Estimated by a model fitted to DFT

| Crystal | Symmetry | Case | Theory | Remark | Result |
|---|---|---|---|---|---|
| HfZrO4 | Pc | Al substituting for Hf and Be substituting for Hf side by side, an ordered alloy | estimated HSE06 | shallow levels aren't counted | +1/0 ionization level above the VBM 0.82 eV |
| fluorite CaF2 | - | Au_i, q = +2 | ML-predicted HSE06 | - | migration barrier 1.93 eV |
| CuAu-I ordered InGaAs2 | - | Si substituting for In beside a Sb_In substitution, an ordered alloy | ML-estimated HSE06 | - | binding energy evaluated at the valence band's top -0.55 eV |
| germanium | - | complex of Sb replacing a Ge atom and an extra, interstitial Mn atom | ML-estimated HSE06 | - | binding energy (positive if they attract) (between neutral defects) 0.16 eV |